Estimated by a model fitted to DFT

SnS<sub>2</sub>(0001) grown on GeSe(100) by ML-predicted r2SCAN+rVV10 → work per unit area to separate the interface into two free surfaces 0.32 J/m²
R32 Ni3Se2(01-12) on P213 CoSi(110) by ML-predicted r2SCAN+rVV10 → work per unit area to separate the interface into two free surfaces 2.08 J/m²
I4/mmm HfH2(112) on Pm-3m LuMg(100) by ML-predicted r2SCAN+rVV10 → work per unit area to separate the interface into two free surfaces 2.21 J/m²
TiSi<sub>2</sub>(021) (Cmcm) grown on NiAs(10-11) by ML-predicted r2SCAN+rVV10 → work per unit area to separate the interface into two free surfaces 2.52 J/m²
NbPd<sub>3</sub>(001) grown on ZnGeP<sub>2</sub>(110) by ML-predicted r2SCAN+rVV10 (remark: this method failed a lab check: work of separation) → work per unit area to separate the interface into two free surfaces 3.04 J/m²
TbHg(111) grown on CsH(100) by ML-predicted r2SCAN+rVV10 (remark: this method failed a lab check: work of separation) → work per unit area to separate the interface into two free surfaces 0.84 J/m²
Nb<sub>5</sub>Se<sub>4</sub>(110) grown on RhSi(110) by ML-predicted r2SCAN+rVV10 → work per unit area to separate the interface into two free surfaces 1.33 J/m²
RuO<sub>2</sub>(110) grown on MgAg(110) by ML-predicted r2SCAN+rVV10 → work per unit area to separate the interface into two free surfaces 2.76 J/m²
Pnma ZrGe(010) on Fm-3m K2S(110) by ML-predicted r2SCAN+rVV10 (remark: this method failed a lab check: work of separation) → work per unit area to separate the interface into two free surfaces 1.17 J/m²
NbAs(101) grown on Nb<sub>3</sub>B<sub>4</sub>(001) by ML-predicted r2SCAN+rVV10 → work per unit area to separate the interface into two free surfaces 3.57 J/m²
CrO<sub>2</sub>(100) grown on TiN(100) by ML-predicted r2SCAN+rVV10 → work per unit area to separate the interface into two free surfaces 2.97 J/m²
K(110) coating on TiO<sub>2</sub>(100) (rutile type) by ML-predicted r2SCAN+rVV10 (remark: this method failed a lab check: a work of adhesion's change between two substrates) → reversible work per unit area to separate the interface into two free surfaces 1.06 J/m²